formula  space group  theory  estimated band gap [eV]
monoclinic SrTiSiO$_5$  C2/c, monoclinic  ML-HSE  4.49
rhombohedral La$_2$In$_2$C$_3$O$_{12}$  R32, rhombohedral  ML-DD-RSH-CAM with spin-orbit coupling  7.33
rhombohedral Zn$_7$Ni$_8$PtO$_{16}$  R$\bar{3}$m, rhombohedral  ML-HSE  1.98
monoclinic Ba$_8$NbAlSb$_5$Br$_9$  C2, monoclinic  ML-G0W0 with spin-orbit coupling  1.57
orthorhombic YOsH$_5$  Cmcm, orthorhombic  ML-HSE  2.45
tetragonal Cs$_2$GaAlTe$_4$  I$\bar{4}$2m, tetragonal  ML-HSE  2.04
orthorhombic W$_2$ZnF$_5$  Immm, orthorhombic  ML-HSE  1.45
tetragonal phosphoric anhydride  P4/n, tetragonal  ML-HSE  7.13